Output of a DFT surrogate.

ZrScCo6Si3Ge6 (P3m1) | ML-r²SCAN (remark: probably metallic, and in good metals electrons carry most of the heat) | minimum lattice thermal conductivity: 1.31 W/(m K)
Cu8ZnIn2 (C2/m) | ML-r²SCAN (remark: probably metallic, and in good metals electrons carry most of the heat) | minimum lattice thermal conductivity: 0.818 W/(m K)
hexagonal Ta2FeCoCu2Pt2 (No. 189) | ML-r²SCAN (remark: probably metallic, and in good metals electrons carry most of the heat) | minimum lattice thermal conductivity: 0.91 W/(m K)
rhombohedral Ti4SiLaN2 (No. 160) | ML-r²SCAN (remark: probably metallic, and in good metals electrons carry most of the heat) | minimum lattice thermal conductivity: 1.33 W/(m K)